These calculated values have been blurred a little, so none is exact

* m-hafnium oxide, H-F pair (Hᵢ–F_O): approximate HSE06 E_bind for F_O⁻ + Hᵢ⁻ -> (F_O-Hᵢ)²⁻ (> 0 is attractive) 0.62 eV
* 4H-silicon carbide, vacancy-B pair (V_C–B_Si): approximate HSE06 (+/0) CTL above the VBM 1.73 eV
* monoclinic ZrO2 (space group P21/c), Cl on O's site next to N on O's site: approximate HSE06 (0/-) CTL above the VBM 4.86 eV
* sapphire (alumina), vacancy-Ga pair (V_Al–Ga_Al): approximate HSE06 (remark: Ga_Al–v_Al can rearrange into a lower defect) (-/2-) CTL above the VBM 1.56 eV
* wurtzite GaN (space group P63mc), Sc on Ga's site next to interstitial Ga: approximate HSE06 (remark: Sc_Ga–Ga_i(+3) has rearranged away from the named sites; Sc_Ga–Ga_i(+1) has rearranged away from the named sites) (3+/+) CTL above the VBM 2.25 eV